ML estimates for materials that may not exist

[ML-DFT (r2SCAN)] PdFe2In2 [R3m], (11-23) surface: E_surf = 1.1 J m⁻²
[ML-r2SCAN with HSE06 band edges] Ba4Ti3O10 [Fmm2], Nb on Ti's site (remark: further charges may be stable): (+/0) level relative to the valence band maximum = 3.5 eV
[ML-r2SCAN+rVV10] monoclinic BiSb₃Te₆(100) surface [Cm]: ionization energy = 5.0 eV
[ML-hybrid DFT (HSE06)] tetragonal Mn₄GeSe₂ [I4/mmm], Se-on-Mn antisite defect (remark: further charges may be stable): (+/0) level relative to the valence band maximum = 0.4 eV
[ML-DFT (r2SCAN)] trigonal Tl₄O₄C [P-3m1]: E_form = -1.0 eV/atom
[ML-GW (G₀W₀@r2SCAN)] ScSnSbO6 [P42nm]: predicted band gap = 4.5 eV
[ML-r2SCAN+rVV10] B₀.₉₅Hf₀.₀₅Ox glass (remark: a learned potential made the glass): mass density (ρ) = 2.3 g cm⁻³
[ML-r2SCAN+rVV10] 2L-InSb₂Se₄Cl (remark: this method failed a lab check): work of separation W_sep = 0.33 J m⁻²
[ML-r2SCAN+rVV10] S₀.₅₄Se₀.₃₈In₀.₀₈ glass (remark: a learned potential made the glass): elastic modulus = 13 GPa
[ML-DFT (r2SCAN)] orthorhombic TiZrHf₄Si₆(120) surface [Pmn2₁]: E_vac − EF = 4.1 eV
[ML-DFT (r2SCAN)] tetragonal In₁₀Sr₃BaAs₆ [P-42m]: plasma frequency ωp = 2.2 eV
[ML-r2SCAN+rVV10] CaHBr(001)/Sc₂O₃(110) (remark: this method failed a lab check): W_sep = 0.3 J m⁻²